Formula & Symmetry & Functional & Remark & Predicted blueshift of the absorption onset from the bandgap [eV] \\
\hline
orthorhombic NpCuSbS4 & Imma & ML-r2SCAN+rVV10 shifted to the HSE06 gap & - & 0.229 \\
monoclinic BiYLi2S4 & P2/m & ML-r2SCAN shifted to the HSE06 gap + SOC & - & 0.518 \\
triclinic Co3SF11 & P-1 & ML-r2SCAN+U+rVV10 shifted to the HSE06 gap & - & 0.145 \\
monoclinic CaRb2Br4 & P2_1/c & ML-r2SCAN+rVV10 shifted to the HSE06 gap & - & 0.093 \\
tetragonal NiAg2F4 & P4_2/nmc & ML-r2SCAN+U shifted to the HSE06 gap & - & 0.862 \\
triclinic C22H28V2O6 & P-1 & ML-r2SCAN+rVV10 shifted to the HSE06 gap & - & 0.109 \\
trigonal HfNaCsI6 & P-31c & ML-r2SCAN+rVV10 shifted to the HSE06 gap & - & 0.037 \\
HfTl2Te5Cl12 & Pm & ML-r2SCAN+rVV10 shifted to the HSE06 gap & - & 0.119 \\
hexagonal CsHgNO3Br2 & P6_3/mmc & ML-r2SCAN+rVV10 shifted to the HSE06 gap & - & 0.319 \\
tetragonal Bi2YbO4F & P4/mmm & ML-r2SCAN shifted to the HSE06 gap & - & 0.425 \\
cubic MoMnBa2O6 & Fm-3m & ML-r2SCAN shifted to the HSE06 gap & - & 0.216 \\
monoclinic GaTlHoBr7 & P2_1/c & ML-r2SCAN+rVV10 shifted to the HSE06 gap & 4f levels left out & 0.080 \\
monoclinic Ge4H6S4O & P2_1 & ML-r2SCAN+rVV10 shifted to the HSE06 gap & - & 0.173 \\
orthorhombic In4Zn3Sc2Ge3N12 & Pna2_1 & ML-r2SCAN shifted to the HSE06 gap & - & 0.124 \\
monoclinic Cu2HgOLa2S2 & C2 & ML-r2SCAN shifted to the HSE06 gap & - & 0.251 \\
monoclinic AgBi5S8 & C2 & ML-r2SCAN shifted to the HSE06 gap & - & 0.366 \\
monoclinic Al2BaI8 & P2/c & ML-r2SCAN+rVV10 shifted to the HSE06 gap & - & 0.194 \\
tetragonal NbCu2SmSr2O8 & I4/mcm & ML-r2SCAN shifted to the HSE06 gap & 4f levels left out & 0.588 \\
monoclinic Ti2I3N3 & Pm & ML-r2SCAN+U+rVV10 shifted to the HSE06 gap & - & 0.346 \\
C8H19N3O2SSn2 & P-1 & ML-r2SCAN+rVV10 shifted to the HSE06 gap & - & 0.096 \\
rhombohedral NiLaCa2O6 & R-3 & ML-r2SCAN shifted to the HSE06 gap & - & 0.130 \\
orthorhombic ZnCd2Se2S & Imm2 & ML-r2SCAN shifted to the HSE06 gap & - & 0.053 \\
tetragonal CuMnSrBSe4 & I-4m2 & ML-r2SCAN shifted to the HSE06 gap & - & 0.391 \\
orthorhombic Mg2CaLi4Ge2N6 & I222 & ML-r2SCAN shifted to the HSE06 gap & - & 0.112 \\
monoclinic Cu5Ca2F14 & C2/c & ML-r2SCAN shifted to the HSE06 gap & - & 0.054 \\
monoclinic HgPbBaO2Cl2 & Cm & ML-r2SCAN shifted to the HSE06 gap + SOC & - & 0.147 \\
orthorhombic C5H6OMo & P2_12_12_1 & ML-r2SCAN+rVV10 shifted to the HSE06 gap & - & 0.046 \\
monoclinic RuScCa2O6 & C2/m & ML-r2SCAN shifted to the HSE06 gap & - & 0.603 \\
triclinic Hg2CdCa2Cs2Sb3P & P-1 & ML-r2SCAN+rVV10 shifted to the HSE06 gap & - & 0.242 \\
monoclinic InTl2KCl4 & P2/m & ML-r2SCAN+rVV10 shifted to the HSE06 gap & - & 0.070 \\
rhombohedral Pu2CeK3Se6 & R-3m & ML-r2SCAN+rVV10 shifted to the HSE06 gap & - & 0.246 \\
triclinic InBiBa2Te5 & P1 & ML-r2SCAN+rVV10 shifted to the HSE06 gap & - & 0.298 \\